Calculated results with some random noise added

When S migration by the interstitial mechanism in HfO2 [Pca21] (polar orthorhombic, charge -2) is calculated with approximate r2SCAN, the migration barrier (along [0 0 1]) is 1.07 eV.
We ran approximate r2SCAN on Cl_O bound to a nearest-neighbour O vacancy with charge +1 in hafnon, HfSiO4 (remark: At the highest saddle the closed shell isn't the lowest electronic state) and found that its energy barrier for diffusion (excluding formation) (in all three dimensions) is 4.51 eV.